Estimated by a model fitted to DFT

film of NiB(110) on TiGe2(010)
functional: ML-predicted r2SCAN+rVV10
work per unit area to separate the interface into two free surfaces: 2.62 J/m^2

film of TiSi(110) on HfSiS(001)
functional: ML-predicted r2SCAN+rVV10
work per unit area to separate the interface into two free surfaces: 0.82 J/m^2